Machine-learning estimates, not calculations

When S migration by the interstitial mechanism in CaF2 (Fm-3m) (fluorite-type, charge -2) is calculated with surrogate r2SCAN meta-GGA, the migration barrier is 1.15 eV.
When diffusion of interstitial hafnium in cubic Y₂O₃ (#206) (bixbyite, q = +2) is calculated with ML-r2SCAN meta-GGA, the migration barrier is 2.11 eV.
When the platinum–vacancy pair moving on the iridium sublattice in cubic Ir (#225) (fcc) is calculated with ML-predicted r2SCAN meta-GGA, the migration barrier is 2.55 eV.
When As migration by the interstitial mechanism in ZrSiO4 (I41/amd) (zircon-type, charge +3) is calculated with ML-HSE06 hybrid DFT, the migration barrier is 1.34 eV.
We ran estimated HSE06 hybrid DFT on diffusion of interstitial germanium in monoclinic ZrO₂ (#14) (monoclinic, q = +2) and found that its migration barrier is 2.92 eV.
We ran surrogate r2SCAN meta-GGA on N migration by the interstitial mechanism in Al2O3 (R-3c) (corundum, charge -1) and found that its migration barrier is 1.84 eV.
When Sr migration by the vacancy mechanism in SiC (P63mc) (4H, on C's site, paired with a vacancy of C, charge +2) is calculated with ML-r2SCAN meta-GGA, the migration barrier is 4.88 eV.
When diffusion of interstitial copper in cubic InP (#216) (zinc-blende, q = +2) is calculated with ML-predicted HSE06 hybrid DFT, the migration barrier is 0.72 eV.
We ran surrogate HSE06 hybrid DFT on the lanthanum–vacancy pair moving on the boron sublattice in cubic BN (#216) (zinc-blende, q = -3) and found that its migration barrier is 4.02 eV.
We ran ML-r2SCAN meta-GGA on Cu migration by the interstitial mechanism in Sc2O3 (Ia-3) (bixbyite, charge +1) and found that its migration barrier is 0.89 eV.
When diffusion of interstitial tungsten in tetragonal SnO₂ (#136) (rutile, q = +2) is calculated with ML-estimated HSE06 hybrid DFT, the migration barrier is 1.52 eV.
We ran estimated r2SCAN meta-GGA on diffusion of interstitial manganese in monoclinic HfO₂ (#14) (monoclinic, q = 0) and found that its migration barrier is 2.61 eV.